Surrogate-model predictions

| crystal | theory | remark | work of separation [J/m²] |
|---|---|---|---|
| Ba(110) on YTaO4(−111) (M′-fergusonite structure) | surrogate r²SCAN+rVV10 | this method failed a lab check: a work of adhesion's change between two substrates | 0.9 |
| Cmce Ba2PdF6(100) on Fm-3m BaO(100) | surrogate r²SCAN+rVV10 | - | 0.6 |
| Pnma Ru$_{2}$Si (010)/Pm$\bar{3}$m TiIr$_{3}$ (110) interface | surrogate r²SCAN+rVV10 | - | 5.2 |
| Pmmn Ag$_{3}$Sn (100)/P6$_{3}$/mmc Ti$_{3}$SiC$_{2}$ (0001) interface | surrogate r²SCAN+rVV10 | - | 3.6 |
| Pm$\bar{3}$m Ni$_{3}$Ge (110)/Pm$\bar{3}$m RuAl (110) interface | surrogate r²SCAN+rVV10 | - | 4.7 |
| R$\bar{3}$c InF$_{3}$ (0001)/R$\bar{3}$m Ba$_{3}$As$_{2}$O$_{8}$ (0001) interface | surrogate r²SCAN+rVV10 | - | 0.5 |
| R$\bar{3}$m RbHoS$_{2}$ (0001)/Fm$\bar{3}$m Rb$_{2}$TeCl$_{6}$ (111) interface | surrogate r²SCAN+rVV10 | - | 0.2 |
| P6$_{3}$/mmc PdTe (0001)/P4$_{2}$/mnm MgF$_{2}$ (110) interface | surrogate r²SCAN+rVV10 | this method failed a lab check: work of separation | 0.2 |
| Pm$\bar{3}$m YPd$_{3}$ (100)/Fm$\bar{3}$m TaN (100) interface | surrogate r²SCAN+rVV10 | - | 2.7 |
| I$\bar{4}$2d ZnSiAs$_{2}$ (101)/I$\bar{4}$2d CuGaSe$_{2}$ (101) interface | surrogate r²SCAN+rVV10 | - | 0.7 |
| P-62m TaN(10-10) on P63/mmc Mg(0001) | surrogate r²SCAN+rVV10 | - | 2.9 |
| In$_{2}$O$_{3}$ (11$\bar{2}$0) (corundum type)–Ga (010) interface | surrogate r²SCAN+rVV10 | this method failed a lab check: a work of adhesion's change between two substrates | 1.7 |
| R$\bar{3}$m BaNiF$_{6}$ (11$\bar{2}$0)/Fm$\bar{3}$m PbF$_{2}$ (111) interface | surrogate r²SCAN+rVV10 | - | 0.6 |
| Pm$\bar{3}$m NiAl (110)/Pnma BaBr$_{2}$ (001) interface | surrogate r²SCAN+rVV10 | this method failed a lab check: work of separation | 0.4 |
| Ag(001) on Ta-ended TaB2(0001) (aluminium diboride structure) | surrogate r²SCAN+rVV10 | this method has passed no lab check, and failed one on pairs that react | 3.2 |
| P6/mmm TaB$_{2}$ (10$\bar{1}$2)/F$\bar{4}$3m CuCl (110) interface | surrogate r²SCAN+rVV10 | this method failed a lab check: work of separation | 2 |
| P63/mmc TaS2(0001) on R-3m RbLuO2(10-14) | surrogate r²SCAN+rVV10 | this method failed a lab check: work of separation | 0.7 |
| Fd$\bar{3}$m ScNi$_{2}$ (110)/Fd$\bar{3}$m C (110) interface | surrogate r²SCAN+rVV10 | this method failed a lab check: work of separation | 4.8 |
| Pm-3m LaPd3(100) on Cmcm VB(001) | surrogate r²SCAN+rVV10 | - | 4 |
| Pnma Ru$_{4}$Si$_{3}$ (010)/R$\bar{3}$c AlF$_{3}$ (10$\bar{1}$1) interface | surrogate r²SCAN+rVV10 | this method failed a lab check: work of separation | 0.6 |
| spinel-structured ZnGa$_{2}$O$_{4}$ (001)–Ga (010) interface | surrogate r²SCAN+rVV10 | this method failed a lab check: a work of adhesion's change between two substrates | 1.3 |
| Pm$\bar{3}$m SrMg (111)/Pnma LaYO$_{3}$ (110) interface | surrogate r²SCAN+rVV10 | this method failed a lab check: work of separation | 1.4 |
| I4/mmm Hf$_{3}$Te$_{2}$ (001)/Pnma GeSe (100) interface | surrogate r²SCAN+rVV10 | this method failed a lab check: work of separation | 0.3 |
| I4$_{1}$/amd YVO$_{4}$ (100)/R$\bar{3}$m Bi$_{2}$Se$_{3}$ (0001) interface | surrogate r²SCAN+rVV10 | - | 0.3 |